Machine-learning estimates, not calculations

Within ML-estimated r2SCAN+rVV10, P41212 Ti5Si4(001) on Fm-3m ZrN(100) is found to have a work per unit area to separate the interface into two free surfaces of 2.8 J m-2.
YMg (100) grown on Nb₃Pt (110) was studied in ML-estimated r2SCAN+rVV10, where its work per unit area to separate the interface into two free surfaces equals 3.8 J m-2.
Nb₅Se₄ (100) grown on VTc (110) was studied in ML-estimated r2SCAN+rVV10, where its work per unit area to separate the interface into two free surfaces equals 1.9 J m-2.
TmAu (100) grown on LaPd₃ (110) was studied in ML-estimated r2SCAN+rVV10, where its work per unit area to separate the interface into two free surfaces equals 3.5 J m-2.
Within ML-estimated r2SCAN+rVV10, Ti (101̄0) grown on TmMg (100) is found to have a work per unit area to separate the interface into two free surfaces of 2.9 J m-2.
Within ML-estimated r2SCAN+rVV10, Y₂BiO₂ (103) grown on InGaZnO₄ (112̄0) (remark: this method failed a lab check: work of separation) is found to have a work per unit area to separate the interface into two free surfaces of 1.6 J m-2.
FeNi₃ (110) grown on Zr₃GeO₈ (001) was studied in ML-estimated r2SCAN+rVV10 (remark: this method failed a lab check: work of separation), where its work per unit area to separate the interface into two free surfaces equals 2 J m-2.
LaNi₂ (100) grown on WP₂ (010) was studied in ML-estimated r2SCAN+rVV10, where its work per unit area to separate the interface into two free surfaces equals 2.9 J m-2.
Within ML-estimated r2SCAN+rVV10, Fddd TiSi2(001) on Fddd RuAl2(101) (remark: this method failed a lab check: work of separation) is found to have a work per unit area to separate the interface into two free surfaces of 3.6 J m-2.
Within ML-estimated r2SCAN+rVV10, Pm-3m RuAl(100) on Pnnm CaBr2(010) (remark: this method failed a lab check: work of separation) is found to have a work per unit area to separate the interface into two free surfaces of 1 J m-2.
Within ML-estimated r2SCAN+rVV10, Pt₃Te₄ (0001) grown on BeSe (110) (remark: this method failed a lab check: work of separation) is found to have a work per unit area to separate the interface into two free surfaces of 0.3 J m-2.
YZn (100) grown on Rb₂HgO₂ (001) was studied in ML-estimated r2SCAN+rVV10 (remark: this method failed a lab check: work of separation), where its work per unit area to separate the interface into two free surfaces equals 0.6 J m-2.